Estimates, from a fitted model

# ML-estimated ion-clamped dielectric constant
Li6CaO4 = 2.9
Na3Nb3In4Ge3O21 = 3.7
AuCr2N3 = 16
Al0.9In0.1N = 4.3
C0.3N0.7I = 4.5
AlS = 5.9
Ga2SrSe4 = 5.7
Lu0.6Nd0.4PO4 = 3.1
Cu3V2CaAs2O12 = 4.3
FeBiSiO5 = 4.5
AlC2I3Br8 = 3.7
NiBi2S4 (Fd-3m) = 13
Mn5Sr6S15 = 6.6
Tl0.99K0.01GaSe2 = 8
Mg0.96Fe0.04O = 3.0
SrCd3Ti4O12 = 5.5
AgCsS4 = 4.7
Al2Hg5S8 = 6.5
Yb2Sr3Cs2S7 = 4.3
Al0.64In0.13B0.0575Ga0.1725N (No. 186) = 4.5
BaGa0.05Al1.95B2O7 = 2.4
Fe3Ge3Bi2O12 = 4.0
BrF = 3.7
Cu0.68Mg0.32O (No. 225) = 6.2